Al₀.₂₅In₀.₇₅As/CdTe₀.₂₅S₀.₇₅ interface, (001) orientation, at the in-plane lattice constant of InAs₀.₈₇₅P₀.₁₂₅ / ML-HSE06+SOC (remark: this method failed a lab check) / conduction band offset (CdS₀.₇₅Te₀.₂₅ relative to In₀.₇₅Al₀.₂₅As) 0.05 eV
amorphous As29S42Se29 / ML-r2SCAN+D3 (remark: a learned potential made the glass) / formation energy 0.00 eV per atom
MnCr2N3 [C2221] / ML-r2SCAN / ΔHf -0.61 eV per atom
orthorhombic SnBrCl(210) surface [Pnma], from the bulk band edges / ML-r2SCAN+rVV10 / E_vac − E_VBM 6.55 eV